1. P73Al14Hf13 glass: ML-r2SCAN (remark: a learned potential made the glass) density 4.68 g cm⁻³
2. P4/mmm TiAlN2 (001) [rock salt (100)] grown on R-3m Bi2Se3 (0001): ML-r2SCAN+rVV10 (remark: this method failed a lab check) work of separation per unit area 1.20 J m-2
3. Fe3Be on amorphous ZrO2: ML-r2SCAN (remark: a learned potential made the glass; this method failed a lab check) EWF 4.15 eV
4. Ta3Fe3BiSb2 (P3m1): ML-r2SCAN E_f -0.03 eV atom⁻¹
5. HfZrGeC (P-6m2), (10-11) slab: ML-r2SCAN surface energy γ 1.99 J m-2
6. Mg2V2O7 (C2/c): ML-r2SCAN electron effective mass m* 7.0 m_e
7. YBe3P3 (R-3): ML-r2SCAN+rVV10 shear elastic modulus 63 GPa
8. Fe3TeO6 (R-3): ML-HSE06, on the structure from r2SCAN+U high-frequency relative permittivity 4.60